Predictions of a model fitted to DFT for possibly hypothetical materials (not first-principles results)

[ML-HSE06 + SOC] SiGe (Ge content 93.75%)–SiGe (Ge content 68.75%) heterointerface grown on Si0.5Ge0.5(001) (remark: this method failed a lab check): VBO (Si0.0625Ge0.9375 − Si0.3125Ge0.6875) = 0.26 eV